Estimated by a model fitted to DFT

| formula | functional | remark | work of separation W<sub>sep</sub> [J/m^2] |
|---|---|---|---|
| WC (11-20) [P-6m2] on a CdSe (0001)A [P6<sub>3</sub>mc] substrate | ML-estimated r2SCAN+rVV10 | this method failed a lab check: work of separation | 1.49 |